According to ML-r²SCAN+rVV10, amorphous Ge–P–Te (47 at.% Ge, 6 at.% P and 47 at.% Te) (remark: a learned potential made the glass) has an E-modulus of 30.6 GPa.
According to ML-r²SCAN+rVV10 with HSE06 band edges, a Cu3Sn (100) (Pmmn)/MgAl2C2 (0001) (P-3m1) Schottky contact (remark: this method failed a lab check) has a Schottky barrier to the conduction band of 1.89 eV.
According to ML-r²SCAN+rVV10, amorphous sodium tantalum oxide (Ta/(Na+Ta) = 0.05) (remark: a learned potential made the glass) has an E-modulus of 36.8 GPa.
At the ML-r2SCAN meta-GGA level, Co4N2OsP2Tc3 (space group P4mm, No. 99) shows an estimated band gap of 0.00 eV.
According to ML-r²SCAN with HSE06 band edges, Rh2Sn on GaN(000-1) (remark: this method failed a lab check) has a Schottky barrier to the conduction band of 1.87 eV.
At the ML-r²SCAN+rVV10 level, 1L h-BN/NbSe2 shows a work of adhesion W_adh for rigid separation of 0.27 J m⁻².
At the ML-r²SCAN+rVV10 with HSE06 band edges level, P-3m1 SrMg2Sb2(0001) on I4/mmm BaO2(110) shows a valence band offset ΔEv (positive if lower in BaO2) of 2.89 eV.
At the ML-HSE06 hybrid DFT level, AlCsHgSe3 (space group P2_1/c, No. 14) shows a ΔEf of -0.95 eV/atom.
According to ML-r²SCAN with HSE06 band edges, the WNi4–4H-SiC (0001) interface (remark: this method failed a lab check) has a Schottky barrier to the conduction band of 1.52 eV.
At the ML model of a dielectric-dependent hybrid + spin-orbit coupling level, a β-Al0.75Ga1.25O3/β-Al0.5In0.25Ga1.25O3 heterostructure (substrate: β-Al0.5Ga1.5O3(001)) (remark: this method failed a lab check) shows a valence band offset ΔEv (positive if lower in β-Al0.5In0.25Ga1.25O3) of -0.14 eV.
At the ML-r²SCAN+rVV10 with HSE06 band edges level, monolayer Bi2Te3 on ZrC(100) (remark: this method failed a lab check) shows a Schottky barrier to the conduction band of -0.75 eV.
According to ML-r2SCAN meta-GGA, the (0 1 0) Ag5Zn surface (space group Cmmm, No. 65) has a work function of 4.25 eV.
At the ML-r2SCAN meta-GGA level, Ti3Mn/amorphous Al2O3 (remark: a learned potential made the glass; this method failed a lab check) shows a Φm,eff of 3.67 eV.
According to ML-r²SCAN with HSE06 band edges, interstitial O in CdSi(BO3)2 (space group R-3) (remark: further charges may be stable) has a transition level ε(0/-1) measured from the VBM of 3.17 eV.
At the ML-HSE06 hybrid DFT level, the (2 2 1) Ca6NbO8 surface (space group Fm-3m, No. 225) (from the bulk band edges) shows a VBM depth below vacuum of 3.37 eV.
At the ML-r2SCAN meta-GGA level, the (102) surface of RbGaO2 (space group P212121) shows a surface formation energy of 0.95 J m⁻².
At the ML-r²SCAN+rVV10 level, Pt (100) (Fm-3m)/NdAlO3 (11-20) (R-3c) (remark: this method failed a lab check) shows a work of interfacial separation of 1.57 J m⁻².
According to an ML model of a dielectric-dependent hybrid + spin-orbit coupling, a β-In0.25Ga1.75O3/β-AlIn0.5Ga0.5O3 heterostructure (substrate: β-Al2O3(010)) (remark: this method failed a lab check) has a conduction band offset ΔEc (positive if lower in β-In0.25Ga1.75O3) of 0.23 eV.
According to ML-r2SCAN meta-GGA, Ag5Al6Pd4Pt2 (space group I4/mmm, No. 139) has an estimated band gap of 0.00 eV.
According to ML-r2SCAN meta-GGA, scandium dissolved at low concentration in fcc Au has a solution energy relative to the elemental solute of -2.52 eV.
At the ML-r²SCAN+rVV10 with HSE06 band edges level, CaPtF6 (01-12) (R-3) deposited on Si3N4 (10-10) (P31c) shows a valence band offset ΔEv (positive if lower in Si3N4) of -1.99 eV.
According to ML-r2SCAN meta-GGA, amorphous Si0.298C0.655N0.048:H (16 at.% H, ρ = 2.309 g/cm³) (remark: a learned potential made the glass) has a static relative permittivity εr of 11.2.
At the ML-r²SCAN+rVV10 with HSE06 band edges level, As-site C (C_As) in As3SbSe6 (space group P2_1/m, No. 11) (remark: further charges may be stable) shows a transition level ε(0/-1) measured from the VBM of 0.05 eV.
According to ML-DFT (PBEsol), OPdSeY (space group P4/nmm, No. 129) has a G-modulus of 31.6 GPa.
According to ML-r²SCAN+rVV10, amorphous yttrium lanthanum aluminum oxide (Y0.5La0.32Al0.18O1.5) (remark: a learned potential made the glass) has a per-atom formation energy of -3.69 eV/atom.
According to ML-r2SCAN meta-GGA, Ga3Ir2Mn2Ti10V (space group Cmmm, No. 65) has a G-modulus of 75 GPa.
At the ML-r2SCAN meta-GGA level, amorphous ZrNbOx (Zr:Nb = 51:49) (remark: a learned potential made the glass) shows a static relative permittivity εr of 23.4.
According to ML-r2SCAN meta-GGA, HfNO2Y (space group Pnma, No. 62) has an incompressibility of 192 GPa.
At the ML-r2SCAN meta-GGA level, a neutral In vacancy in Pr3InSi (space group I4/mcm) (In-rich) shows a defect formation energy of 2.20 eV.
At the ML-HSE06 + spin-orbit coupling level, Si0.5625Ge0.3125Sn0.125/Si0.59375Ge0.40625 on Si0.875Ge0.125(001) (remark: this method failed a lab check) shows a valence band offset ΔEv (positive if lower in Si0.59375Ge0.40625) of 0.34 eV.
At the ML model of the study of adsorption in HSE06+D4 (starting from r²SCAN's structures) level, the (0001) Ga8Mg3Ni4V3 surface (space group P6/mmm, No. 191) shows a ΔE_H* (HSE06+D4) of -0.80 eV.
At the ML-r2SCAN meta-GGA level, As4BaP2Sr2Zn6 (space group Pca2_1, No. 29) shows a ΔEf of -0.81 eV/atom.